Pa₂AsPO₁₀ in P1
functional: ML-r2SCAN shifted to the HSE06 gap
efficiency of an ideal solar cell 0.5 μm thick by direct absorption: 0.0 %

CaBe₃₀CoO₃₂ in P4/mmm
functional: ML-r2SCAN+U shifted to the HSE06 gap
efficiency of an ideal solar cell 0.5 μm thick by direct absorption: 0.0 %

ScVCl₆ in C2/c
functional: ML-r2SCAN+U+rVV10 shifted to the HSE06 gap
efficiency of an ideal solar cell 0.5 μm thick by direct absorption: 2.6 %

Ni₂ScVO₆ in C2/m
functional: ML-r2SCAN shifted to the HSE06 gap
efficiency of an ideal solar cell 0.5 μm thick by direct absorption: 5.3 %

KAg₂RhBr₆ in R3̄
functional: ML-r2SCAN+rVV10 shifted to the HSE06 gap
efficiency of an ideal solar cell 0.5 μm thick by direct absorption: 5.3 %

Cd₃NI₂F in P1̄
functional: ML-r2SCAN+rVV10 shifted to the HSE06 gap
efficiency of an ideal solar cell 0.5 μm thick by direct absorption: 12.4 %

Sr₂BiVO₆ in P1̄
functional: ML-r2SCAN shifted to the HSE06 gap
efficiency of an ideal solar cell 0.5 μm thick by direct absorption: 0.2 %

BiCrRuO₆ in Cmm2
functional: ML-r2SCAN+U shifted to the HSE06 gap
efficiency of an ideal solar cell 0.5 μm thick by direct absorption: 25.4 %

Cs₆ScSb₃ in P2₁/m
functional: ML-r2SCAN+rVV10 shifted to the HSE06 gap
efficiency of an ideal solar cell 0.5 μm thick by direct absorption: 23.6 %

Sr(VF₆)₂ in P4̄m2
functional: ML-r2SCAN+rVV10 shifted to the HSE06 gap
efficiency of an ideal solar cell 0.5 μm thick by direct absorption: 0.0 %

Ca₂NdSmS₂O₁₁ in Pc
functional: ML-r2SCAN shifted to the HSE06 gap
efficiency of an ideal solar cell 0.5 μm thick by direct absorption: 0.1 %

KCuH₂ in Fddd
functional: ML-r2SCAN shifted to the HSE06 gap
efficiency of an ideal solar cell 0.5 μm thick by direct absorption: 10.6 %

Cs₂K₄Rb₆Zn₃As₆ in R3̄m
functional: ML-r2SCAN+rVV10 shifted to the HSE06 gap
efficiency of an ideal solar cell 0.5 μm thick by direct absorption: 18.4 %

Ba₄Ca₁₂Ti₉Ir₃O₄₀ in P422
functional: ML-r2SCAN+rVV10 shifted to the HSE06 gap
efficiency of an ideal solar cell 0.5 μm thick by direct absorption: 16.4 %

Zn2IBr3 in Pmm2
functional: ML-r2SCAN+rVV10 shifted to the HSE06 gap
efficiency of an ideal solar cell 0.5 μm thick by direct absorption: 0.7 %

Y₂F₂BrI₃ in P3m1
functional: ML-r2SCAN+rVV10 shifted to the HSE06 gap
efficiency of an ideal solar cell 0.5 μm thick by direct absorption: 0.0 %